Machine-learning estimates, not calculations

rhombohedral TeO$_3$ (01$\bar{1}$2)/tetragonal PtS (101) interface by ML-estimated r2SCAN+rVV10 => interfacial work of separation 1.6 J/m2
C2/c MgGeO3(110) on Immm LiC(011) by ML-estimated r2SCAN+rVV10 => interfacial work of separation 0.7 J/m2
cubic YNi$_2$ (111)/cubic V (100) interface by ML-estimated r2SCAN+rVV10 => interfacial work of separation 3.4 J/m2
cubic NbC (100)/cubic Pd (110) interface by ML-estimated r2SCAN+rVV10 => interfacial work of separation 3 J/m2
cubic Li (111)/hexagonal Hf$_3$Al$_3$C$_5$ (0001) interface by ML-estimated r2SCAN+rVV10 => interfacial work of separation 1.7 J/m2
Al3Sc(111) on Si-ended V3Si(111) (A15 structure) by ML-estimated r2SCAN+rVV10 (remark: this method has passed no lab check, and failed one on pairs that react) => interfacial work of separation 2.9 J/m2
tetragonal InGaSb$_2$ (100) [zincblende (110)]/cubic K$_2$S (110) interface by ML-estimated r2SCAN+rVV10 => interfacial work of separation 0.5 J/m2
cubic Cu (111)/cubic Na (111) interface by ML-estimated r2SCAN+rVV10 => interfacial work of separation 1.3 J/m2
hexagonal TaB$_2$ (10$\bar{1}$2)/cubic PbS (110) interface by ML-estimated r2SCAN+rVV10 (remark: this method failed a lab check: work of separation) => interfacial work of separation 2 J/m2
Fd-3m ZrW2(100) on Fm-3m ZrC(100) by ML-estimated r2SCAN+rVV10 => interfacial work of separation 3.2 J/m2
Fm-3m CoO(100) on Ibam Na3AgO2(110) by ML-estimated r2SCAN+rVV10 => interfacial work of separation 1.1 J/m2
cubic NdS (100)/orthorhombic AlTaO$_4$ (010) interface by ML-estimated r2SCAN+rVV10 (remark: this method failed a lab check: work of separation) => interfacial work of separation 1.1 J/m2
Sb(0001) on B-ended MgB2(10−14) (aluminium diboride structure) by ML-estimated r2SCAN+rVV10 (remark: this method has passed no lab check, and failed one on pairs that react) => interfacial work of separation 0.6 J/m2
P63/mmc Tc(10-10) on P42/ncm AuBr(001) by ML-estimated r2SCAN+rVV10 (remark: this method failed a lab check: work of separation) => interfacial work of separation 0.9 J/m2
I4/mmm VNi3(101) on P-3m1 Ag2F(10-10) by ML-estimated r2SCAN+rVV10 => interfacial work of separation 3.1 J/m2
P63/mcm Zr5Ge3(10-10) on Fd-3m SrPd2(110) by ML-estimated r2SCAN+rVV10 => interfacial work of separation 3.5 J/m2
tetragonal TaO$_2$ (100)/orthorhombic Ca$_3$VN$_3$ (010) interface by ML-estimated r2SCAN+rVV10 (remark: this method failed a lab check: work of separation) => interfacial work of separation 1.1 J/m2
orthorhombic CaAg (001)/trigonal Ta$_2$C (01$\bar{1}$1) interface by ML-estimated r2SCAN+rVV10 => interfacial work of separation 2.2 J/m2
tetragonal HfH$_2$ (101)/orthorhombic BaSi$_2$O$_5$ (100) interface by ML-estimated r2SCAN+rVV10 (remark: this method failed a lab check: work of separation) => interfacial work of separation 0.3 J/m2
cubic AuZn (100)/trigonal BaMg$_2$As$_2$ (10$\bar{1}$1) interface by ML-estimated r2SCAN+rVV10 (remark: this method failed a lab check: work of separation) => interfacial work of separation 1.1 J/m2
Cu3Au(111) on ScB2(10−11) (aluminium diboride structure) by ML-estimated r2SCAN+rVV10 (remark: this method has passed no lab check, and failed one on pairs that react) => interfacial work of separation 2.9 J/m2
cubic ScPdSb (110)/cubic Si (110) interface by ML-estimated r2SCAN+rVV10 => interfacial work of separation 2.1 J/m2
P63/mmc VP(10-10) on Pm-3m LaSn3(110) by ML-estimated r2SCAN+rVV10 => interfacial work of separation 1.5 J/m2
tetragonal MoO$_2$ (100)/monoclinic NbTe$_2$ (20$\bar{1}$) interface by ML-estimated r2SCAN+rVV10 => interfacial work of separation 0.3 J/m2
orthorhombic SrHfO$_3$ (101)/tetragonal BaTiO$_3$ (100) interface by ML-estimated r2SCAN+rVV10 => interfacial work of separation 3.1 J/m2
rhombohedral ScCl$_3$ (0001)/4H SiC (0001)A interface by ML-estimated r2SCAN+rVV10 => interfacial work of separation 0.3 J/m2
tetragonal NbIr (100)/tetragonal TaAs (103) interface by ML-estimated r2SCAN+rVV10 => interfacial work of separation 3.6 J/m2
cubic V (111)/hexagonal LaCu$_2$ (10$\bar{1}$1) interface by ML-estimated r2SCAN+rVV10 => interfacial work of separation 3 J/m2
hexagonal NbSe$_2$ (0001)/hexagonal Ti$_2$AlN (0001) interface by ML-estimated r2SCAN+rVV10 => interfacial work of separation 3.1 J/m2
cubic Cr (110)/tetragonal BaTiO$_3$ (100) interface by ML-estimated r2SCAN+rVV10 (remark: this method failed a lab check: work of separation) => interfacial work of separation 2.5 J/m2
NiAl(110) on Y2Si2O7(111) (thortveitite structure) by ML-estimated r2SCAN+rVV10 (remark: this method failed a lab check: a work of adhesion's change between two substrates) => interfacial work of separation 0.9 J/m2
trigonal Mg$_3$Sb$_2$ (01$\bar{1}$1)/trigonal BaMg$_2$Bi$_2$ (0001) interface by ML-estimated r2SCAN+rVV10 => interfacial work of separation 0.6 J/m2